Compound, Symmetry, System, Theory, Remark, Transition level above valence band (0/-1) [eV]
CdZn4Se4S, Imm2, Li on Cd's site, ML-DD-RSH-CAM, further charges may be stable, 0.26